Estimates, from a fitted model

# ML-estimated Debye temperature [kelvin]; ML-estimated bulk modulus B [GPa]; ML-estimated volume per atom [Å³]; ML-estimated heat of formation [eV/atom]; ML-estimated shear modulus G [GPa]
Ru₇Nb₃: 384, 280, 14.82, -0.17, 100
LaCsSe₂: 188, 34, 35.8, -2.0, 19
Mn₃Si₇: 709, 150, 12.43, -0.25, 120
Ba₀.₂Sn₀.₈Se₀.₅₂Te₀.₄₈: 185, 37, 31.2, -0.71, 19
Ar₀.₈₅Tm₀.₁₅: 108, 5.7, 40.4, -0.39, 3.3
NdFe₈.₇₆Mo₃.₂₄: 372, 170, 13.62, -0.01, 70
Zn₆TbH₃Se₃O₁₈: 366, 79, 11.85, -1.6, 33
BaCu2SnO2Se2: 241, 57, 19.94, -1.3, 27
Al₄Mn₅: 536, 110, 13.59, -0.25, 79
Ti0.7Rh0.3: 346, 170, 15.55, -0.54, 45
InK₃As₂: 193, 21, 33.2, -0.56, 10
Ce₃LiSi₂: 244, 51, 25.4, -0.64, 29
Ti₂Ni₀.₃₉Ir₃.₆₁B₃ (Pbam, no. 55): 411, 290, 11.46, -0.73, 140
La₀.₃Y₀.₇Cu₀.₄Te₂: 208, 51, 28.9, -1.3, 25
MgSrBaAs₂: 251, 40, 29.9, -1.2, 27
Al₃CuLa: 415, 80, 19.77, -0.49, 52